Values estimated by a neural network.

With ML-r2SCAN+rVV10, we obtain for monoclinic Ba₃Al₂P₄ in P2₁/c (for T = 300 K) a heat capacity weighted anharmonic linewidth percent of frequency of 1.86.

Calculations on orthorhombic Sr₃SnH₂ in Cmcm (for T = 300 K) with ML-r2SCAN yield a heat capacity weighted anharmonic linewidth percent of frequency of 2.44.

With ML-r2SCAN, we obtain for trigonal Cu₂NbInO₄ in P3̄m1 (for T = 300 K) a heat capacity weighted anharmonic linewidth percent of frequency of 2.91.

Calculations on orthorhombic BaMgB₈O₁₄ in Pmn2₁ (for T = 300 K) with ML-r2SCAN yield a heat capacity weighted anharmonic linewidth percent of frequency of 0.96.

Calculations on spinel MnSc₂S₄ (for T = 300 K) with ML-r2SCAN+U yield a heat capacity weighted anharmonic linewidth percent of frequency of 1.24.

With ML-r2SCAN, we obtain for CaAlO(BiO3) in Ccc2 (at 300 K) a heat capacity weighted anharmonic linewidth percent of frequency of 3.61.

Calculations on Er(OH)2Cl in P21/m (at 300 K) with ML-r2SCAN+rVV10 yield a heat capacity weighted anharmonic linewidth percent of frequency of 4.26.

With ML-r2SCAN, we obtain for Ta2O5 in C2/c (at 300 K) a heat capacity weighted anharmonic linewidth percent of frequency of 1.65.